Machine-learning estimates, not calculations

## R32 Ni3Se2(10-11) on Pm-3m PdCu3(100)
ML-r2SCAN+rVV10 results
separation work: 1.96 J/m²

## Pb(001) on TaN(11−20) (ε-TaN structure)
ML-r2SCAN+rVV10 results
remark: this method has passed no lab check, and failed one on pairs that react
ideal work of separation (W_sep): 0.77 J/m²

## CdZnTe2(001) (P-4m2) [zincblende (100)] with a Pd3Sn(100) (Pm-3m) overlayer
ML-r2SCAN+rVV10 results
remark: this method failed a lab check: work of separation
separation work: 1.73 J/m²

## Cmcm ScGe(010) on P-3m1 Nd2O3(01-11)
ML-r2SCAN+rVV10 results
remark: this method failed a lab check: work of separation
separation work: 1.44 J/m²

## Bi4Te3(10-14) (R-3m) with a VTc(111) (Pm-3m) overlayer
ML-r2SCAN+rVV10 results
remark: this method failed a lab check: work of separation
separation work: 3.09 J/m²

## R-3m Ti5Al2C3(0001) on I4/mmm Pt2Si(112)
ML-r2SCAN+rVV10 results
separation work: 4.49 J/m²

## NaInSe2(01-12) (R-3m) with a SrNb6O16(010) (Amm2) overlayer
ML-r2SCAN+rVV10 results
separation work: 0.87 J/m²

## TaC(100) (Fm-3m) with a W(111) (Im-3m) overlayer
ML-r2SCAN+rVV10 results
separation work: 3.44 J/m²

## Rh(110) (Fm-3m) with a FeAl6(001) (Cmcm) overlayer
ML-r2SCAN+rVV10 results
separation work: 5.63 J/m²

## MgTe(10-10) (P63mc) with a Ni2Ge(101) (Pnma) overlayer
ML-r2SCAN+rVV10 results
remark: this method failed a lab check: work of separation
separation work: 1.26 J/m²

## Pbcn W2C(101) on Pm-3n Nb3Ge(111)
ML-r2SCAN+rVV10 results
separation work: 5.23 J/m²

## TmAu(100) (Pm-3m) with a NiSi(001) (Pnma) overlayer
ML-r2SCAN+rVV10 results
separation work: 3.74 J/m²

## Pm(0001) (P63/mmc) with a Cu3Au(100) (Pm-3m) overlayer
ML-r2SCAN+rVV10 results
separation work: 2.97 J/m²

## Ba3As14(011) (P21/c) with an YZn(100) (Pm-3m) overlayer
ML-r2SCAN+rVV10 results
remark: this method failed a lab check: work of separation
separation work: 1.63 J/m²

## Ta3Al2C(100) (P4132) with an InTe(100) (Fm-3m) overlayer
ML-r2SCAN+rVV10 results
separation work: 1.94 J/m²

## Pb(001) in contact with Ti-terminated Mn5Si3-structured Ti5Si3(10−11)
ML-r2SCAN+rVV10 results
remark: this method has passed no lab check, and failed one on pairs that react
ideal work of separation (W_sep): 1.91 J/m²

## Mo3Ge(100) (Pm-3n) with a CoGa(111) (Pm-3m) overlayer
ML-r2SCAN+rVV10 results
separation work: 4.81 J/m²

## Cu2ZnSiS4(010) (Pmn21) with a ZnF2(100) (P42/mnm) overlayer
ML-r2SCAN+rVV10 results
separation work: 0.37 J/m²

## Sr3BiN(110) (Pm-3m) with a HfSi2(010) (Cmcm) overlayer
ML-r2SCAN+rVV10 results
remark: this method failed a lab check: work of separation
separation work: 1.38 J/m²

## Sr(10-11) (P63/mmc) with a Cu3Al(001) (Pmmn) overlayer
ML-r2SCAN+rVV10 results
separation work: 1.88 J/m²

## C2/c Ta6S(100) on P-3m1 Ti2O(0001)
ML-r2SCAN+rVV10 results
separation work: 4.08 J/m²

## Ba3In2O6(001) (I4/mmm) with a MgAl2O4(100) (Fd-3m) overlayer
ML-r2SCAN+rVV10 results
separation work: 1.99 J/m²

## BaSb2O6(10-12) (P-31m) with a BiAlO3(11-20) (R3c) overlayer
ML-r2SCAN+rVV10 results
separation work: 1.53 J/m²

## TlBr(100) (Pm-3m) with a BaMg2Sb2(0001) (P-3m1) overlayer
ML-r2SCAN+rVV10 results
separation work: 0.39 J/m²